Estimates from a network trained on simulations for possibly hypothetical materials (not simulated directly):

When InZr2Si in #6 is calculated with ML-DFT-r2SCAN, the optical dielectric constant (imaginary part, 633 nm) is 19.1. We ran ML-DFT-r2SCAN on Zn5AuCu4 in #123 and found that its interband part of Im ε(ω) at a photon energy of 2 eV is 1.61. When Pt6Ni2Sn in #12 is calculated with ML-DFT-r2SCAN, the interband part of Im ε(ω) at a photon energy of 1.25 eV is 44.7. We ran ML-r2SCAN+rVV10 on Ba2Sr2BiSbO in I4mm (at 300 K) and found that its median τ_ph (heat carriers) is 12.1 ps.